Machine-learning estimates

strontium calcium titanium oxide SrCa₃Ti₄O₁₂ (P1̄), at T = 300 K | ML-r2SCAN | four-phonon scattering as a percentage of all scattering of heat-carrying phonons 14
C5H7N3OS2 (P-1), at 300 K | ML-r2SCAN+rVV10 | four-phonon scattering as a percentage of all scattering of heat-carrying phonons 21
BeZnSn2As4 (I-4), at 300 K | ML-r2SCAN+rVV10 | four-phonon scattering as a percentage of all scattering of heat-carrying phonons 9
double perovskite Ca₂TaCrO₆, at T = 300 K | ML-r2SCAN+U | four-phonon scattering as a percentage of all scattering of heat-carrying phonons 6
La3Ho3InCuS11 (Pnma), at 300 K | ML-r2SCAN | four-phonon scattering as a percentage of all scattering of heat-carrying phonons 9
Ca2P2Se6 (P21/c), at 300 K | ML-r2SCAN+rVV10 | four-phonon scattering as a percentage of all scattering of heat-carrying phonons 11
MgP2 (P43212), at 300 K | ML-r2SCAN | four-phonon scattering as a percentage of all scattering of heat-carrying phonons 6
magnesium cadmium telluride MgCd₂Te₃ (Imm2), at T = 300 K | ML-r2SCAN+rVV10 | four-phonon scattering as a percentage of all scattering of heat-carrying phonons 27
ordered Ba₃As₀.₅P₁.₅ (R3), at T = 300 K | ML-r2SCAN+rVV10 | four-phonon scattering as a percentage of all scattering of heat-carrying phonons 7
Lu₂Sc₂ZnTe₃Se₄ (Immm), at T = 300 K | ML-r2SCAN | four-phonon scattering as a percentage of all scattering of heat-carrying phonons 10
NbAsO5 (C2/c), at 300 K | ML-r2SCAN | four-phonon scattering as a percentage of all scattering of heat-carrying phonons 11
potassium manganese neptunium oxide KMnNpO₆ (C2/c), at T = 300 K | ML-r2SCAN | four-phonon scattering as a percentage of all scattering of heat-carrying phonons 9
Ra₂Si₃Ag₄Hg₂S₁₂ (C2/c), at T = 300 K | ML-r2SCAN | four-phonon scattering as a percentage of all scattering of heat-carrying phonons 24
Y2Be2GeO7 (P-421m), at 300 K | ML-r2SCAN | four-phonon scattering as a percentage of all scattering of heat-carrying phonons 6
radium hydride RaH₂ (Pnma), at T = 300 K | ML-r2SCAN | four-phonon scattering as a percentage of all scattering of heat-carrying phonons 10
CdBeSe2 (Pna21), at 300 K | ML-r2SCAN | four-phonon scattering as a percentage of all scattering of heat-carrying phonons 10